Estimates for ideal, clean interfaces

1. fcc Ag(111) on a cubic SrMg(100) substrate: estimated r2SCAN+rVV10 work of separation 1.69 J/m²
2. cubic ScSb(100) on a monoclinic AlNbO4(001) substrate: estimated r2SCAN+rVV10 (remark: this method failed a lab check: work of separation) work of separation 0.52 J/m²
3. cubic LaRu2(110) on a hexagonal AuSn(0001) substrate: estimated r2SCAN+rVV10 work of separation 3.01 J/m²
4. palmierite-type Sr3V2O8(0001) on a hexagonal MoSe2(0001) substrate: estimated r2SCAN+rVV10 work of separation 0.4 J/m²
5. cubic MgAg(100) on a cubic BAs(100) substrate: estimated r2SCAN+rVV10 (remark: this method failed a lab check: work of separation) work of separation 1.97 J/m²
6. rhombohedral GaF3(0001) on a hexagonal Na3P(0001) substrate: estimated r2SCAN+rVV10 work of separation 2.5 J/m²
7. hexagonal Cr2AlC(0001) on a D03 Fe3Al(111) substrate: estimated r2SCAN+rVV10 work of separation 4.88 J/m²
8. orthorhombic Nb2C(100) on a trigonal MgBe2N2(0001) substrate: estimated r2SCAN+rVV10 (remark: this method failed a lab check: work of separation) work of separation 1.83 J/m²
9. Au(111) on Al-ended Ti2AlN(0001) (211 MAX structure): estimated r2SCAN+rVV10 (remark: this method has passed no lab check, and failed one on pairs that react) work of separation 3.28 J/m²
10. cubic ZrRu(100) on a cubic CsPbF3(100) substrate: estimated r2SCAN+rVV10 (remark: this method failed a lab check: work of separation) work of separation 1.79 J/m²
11. F-43m InAs(110) on I41/amd TiO2(101): estimated r2SCAN+rVV10 work of separation 0.27 J/m²
12. P4/mmm CuAu(110) on Cmcm YGe(001): estimated r2SCAN+rVV10 work of separation 2.48 J/m²
13. orthorhombic NbB(010) on a tetragonal TaTe4(100) substrate: estimated r2SCAN+rVV10 work of separation 2.52 J/m²
14. tetragonal Ta2B(101) on a tetragonal PdHg(110) substrate: estimated r2SCAN+rVV10 work of separation 3.19 J/m²
15. β′-TaRu(101) on a monoclinic ZrS3(001) substrate: estimated r2SCAN+rVV10 (remark: this method failed a lab check: work of separation) work of separation 2.34 J/m²
16. P63/mmc PtSn(10-10) on Im-3m Cr(111): estimated r2SCAN+rVV10 work of separation 3.32 J/m²
17. bcc W(110) on a γ′-Cu3Al(021) substrate: estimated r2SCAN+rVV10 work of separation 4 J/m²
18. Pm-3m KZnF3(110) on P4/nmm LaOF(100): estimated r2SCAN+rVV10 work of separation 0.79 J/m²
19. orthorhombic Rb2S3(110) on a cubic ZnS(111)B substrate: estimated r2SCAN+rVV10 work of separation 0.68 J/m²
20. P4/mmm TiAlN2(001) [rock salt (100)] on P4/nmm SrHCl(001): estimated r2SCAN+rVV10 (remark: this method failed a lab check: work of separation) work of separation 0.63 J/m²
21. bcc Li(110) on an orthorhombic Pd3Te2(110) substrate: estimated r2SCAN+rVV10 work of separation 2.16 J/m²
22. α-CdP2(010) on an orthorhombic Pb3O4(100) substrate: estimated r2SCAN+rVV10 work of separation 0.75 J/m²
23. I4/mcm Hf2Ge(112) on P-3m1 ZrTe2(0001): estimated r2SCAN+rVV10 work of separation 1.51 J/m²
24. B2 TbMg(111) on a trigonal ThCu2P2(0001) substrate: estimated r2SCAN+rVV10 (remark: this method failed a lab check: work of separation) work of separation 2.2 J/m²